Formula	Symmetry	System	Method	Remark	Result
1L-PtSe2 on a NbN(100) electrode	-	-	ML-r2SCAN+rVV10	-	unrelaxed work of separation W_sep 1.55 J/m²
Ba2Sc3InSe6O2(021)	Cmcm	-	ML-r2SCAN	-	valence band maximum below the vacuum level 5.41 eV
Be3Ni in contact with a-ZrO2	-	-	ML-r2SCAN	a learned potential made the glass; this method failed a lab check	effective work function 3.74 eV
FrReO4(101)	I41/a	from the bulk band edges	ML-HSE06	-	valence band maximum below the vacuum level 7.75 eV
Li8AcLaBe2O12	Cc	-	ML-r2SCAN	-	ε_∞ 3.28
melt-quenched amorphous SiMgOxNy (Si:Mg = 68:32, O:N = 61:39)	-	-	ML-r2SCAN+rVV10	a learned potential made the glass	ΔE_f -2.20 eV per atom
amorphous Si55Zr45 oxide	-	-	ML-r2SCAN	a learned potential made the glass	ε_s 9.5
Ce2O2S	P-3m1	sulfur antisite on the oxygen site	ML-r2SCAN with HSE06 band edges	further charges may be stable	trap level E_t − E_v (0/+1) 0.30 eV
ErCuB4(211)	Pbam	-	ML-r2SCAN	-	work function 4.05 eV
CrOsO4	P2/c	-	ML-r2SCAN+U	-	direction-averaged coefficient of linear thermal expansion (CLTE) at 300 K 4.3 ppm/K
cubic Ti3Sb	-	-	ML-r2SCAN	-	ħω_p 2.87 eV
1L-antimonene on a Td-WTe2 electrode	-	-	ML-r2SCAN+rVV10 with HSE06 band edges	this method failed a lab check	φ_Bn 1.32 eV
Zr7Ta16Ga14C15	Cm	-	ML-r2SCAN	-	predicted E_gap 0.00 eV
1L-antimonene on a NiSi2(110) electrode	-	-	ML-r2SCAN+rVV10	-	unrelaxed work of separation W_sep 0.64 J/m²
film of Sb on AlGaN2(10-10)	-	-	ML-r2SCAN	-	specific interfacial energy 1.69 J/m²
P3Pd8Pt4	P-62m	-	ML-r2SCAN	-	K_0 196 GPa